# Estimates from a network trained on simulations for real and hypothetical materials

ML-r2SCAN with HSE06 band edges run on SrMg(CO3)2 in R-3, interstitial Sr, in the growth that favours it most (remark: further charges may be stable) finished: defect formation energy with E_F halfway between the VBM and CBM = 5.8 eV
ML-r2SCAN with HSE06 band edges run on Cu2HgSiSe2S2 in Fmm2, substitutional F impurity at the S site, growth conditions giving the lowest defect formation energy (remark: further charges may be stable) finished: defect formation energy with E_F halfway between the VBM and CBM = 1.0 eV
ML-r2SCAN with HSE06 band edges run on SrAgP in P-62m, C on P's site, in the growth that favours it most (remark: further charges may be stable) finished: defect formation energy with E_F halfway between the VBM and CBM = 3.8 eV
ML-r2SCAN with HSE06 band edges run on CaMoO4 in I41/a, interstitial O, in the growth that favours it most (remark: further charges may be stable) finished: defect formation energy with E_F halfway between the VBM and CBM = 2.8 eV
an ML model of the study of a defect (r2SCAN+rVV10, against HSE06's band edges) run on Li2Ga2Te3S in C2, substitutional Sc impurity at the Li site (remark: further charges may be stable) finished: E_f(defect) at E_F = (E_V + E_C)/2 for the most favorable chemical potentials = 2.0 eV
ML-r2SCAN with HSE06 band edges run on KAcTeSe in R3m, Ac-site vacancy, growth conditions giving the lowest defect formation energy (remark: further charges may be stable) finished: defect formation energy with E_F halfway between the VBM and CBM = 2.3 eV
ML-r2SCAN+rVV10 with HSE06 band edges run on gallium monosulfide in R-3m, substitutional As impurity at the S site, growth conditions giving the lowest defect formation energy (remark: further charges may be stable) finished: defect formation energy with E_F halfway between the VBM and CBM = 0.6 eV
ML-r2SCAN+rVV10 with HSE06 band edges run on PbS in Fm-3m, Gd on Pb's site, in the growth that favours it most (remark: further charges may be stable) finished: defect formation energy with E_F halfway between the VBM and CBM = -0.4 eV
ML-r2SCAN+rVV10 with HSE06 band edges run on Li2Al2Te3Se in C2, Se antisite on the Te site, growth conditions giving the lowest defect formation energy (remark: further charges may be stable) finished: defect formation energy with E_F halfway between the VBM and CBM = 0.1 eV
ML-r2SCAN with HSE06 band edges run on Sr2PtAs2 in Cmc21, As-site vacancy, growth conditions giving the lowest defect formation energy (remark: further charges may be stable) finished: defect formation energy with E_F halfway between the VBM and CBM = 1.6 eV
ML-r2SCAN with HSE06 band edges run on C2A in Fmmm, substitutional Ir impurity at the Ca site, growth conditions giving the lowest defect formation energy (remark: further charges may be stable) finished: defect formation energy with E_F halfway between the VBM and CBM = 2.2 eV
an ML model of the study of a defect (r2SCAN+rVV10, against HSE06's band edges) run on copper tantalum selenide in P-43m, substitutional F impurity at the Se site (remark: further charges may be stable) finished: E_f(defect) at E_F = (E_V + E_C)/2 for the most favorable chemical potentials = 2.2 eV
ML-r2SCAN+rVV10 with HSE06 band edges run on Mg2BeTe3 in Cc, Te on Be's site, in the growth that favours it most (remark: further charges may be stable) finished: defect formation energy with E_F halfway between the VBM and CBM = 1.8 eV
ML-r2SCAN with HSE06 band edges run on SiB3 in Imma, As on Si's site, in the growth that favours it most (remark: further charges may be stable) finished: defect formation energy with E_F halfway between the VBM and CBM = 0.6 eV
ML-r2SCAN with HSE06 band edges run on CaAl4S7 in Pmn21, Y on Ca's site, in the growth that favours it most (remark: further charges may be stable) finished: defect formation energy with E_F halfway between the VBM and CBM = 0.1 eV
an ML model of the study of a defect (r2SCAN, against HSE06's band edges, with one trapped carrier's self-interaction removed) run on HfSiO4 in I41/amd, interstitial H (remark: further charges may be stable) finished: E_f(defect) at E_F = (E_V + E_C)/2 for the most favorable chemical potentials = 1.8 eV
ML-r2SCAN with HSE06 band edges run on Sc3AsS3 in I4132, As on Sc's site, in the growth that favours it most (remark: further charges may be stable) finished: defect formation energy with E_F halfway between the VBM and CBM = 1.9 eV
ML-r2SCAN+rVV10 with HSE06 band edges run on BiAl2Se4 in P4/nnc, substitutional Sb impurity at the Se site, growth conditions giving the lowest defect formation energy (remark: further charges may be stable) finished: defect formation energy with E_F halfway between the VBM and CBM = 1.0 eV
ML-r2SCAN with HSE06 band edges run on Ga4GeO8 in C2/m, substitutional In impurity at the Ga site, growth conditions giving the lowest defect formation energy (remark: further charges may be stable) finished: defect formation energy with E_F halfway between the VBM and CBM = 0.5 eV
ML-r2SCAN with HSE06 band edges run on CsOH in Pnma, La on Cs's site, in the growth that favours it most (remark: further charges may be stable) finished: defect formation energy with E_F halfway between the VBM and CBM = 0.7 eV
ML-r2SCAN with HSE06 band edges run on columbite-type zinc metavanadate, substitutional Al impurity at the Zn site, growth conditions giving the lowest defect formation energy (remark: further charges may be stable) finished: defect formation energy with E_F halfway between the VBM and CBM = -0.4 eV
ML-r2SCAN with HSE06 band edges run on SbVO4 in I41/a, interstitial Sb, in the growth that favours it most (remark: further charges may be stable) finished: defect formation energy with E_F halfway between the VBM and CBM = 3.2 eV
ML-r2SCAN with HSE06 band edges run on ScYN2 in P4/nmm, Y interstitial, growth conditions giving the lowest defect formation energy (remark: further charges may be stable) finished: defect formation energy with E_F halfway between the VBM and CBM = 4.3 eV
ML-r2SCAN+rVV10 with HSE06 band edges run on BaPdTe in I41md, substitutional N impurity at the Te site, growth conditions giving the lowest defect formation energy (remark: further charges may be stable) finished: defect formation energy with E_F halfway between the VBM and CBM = 3.1 eV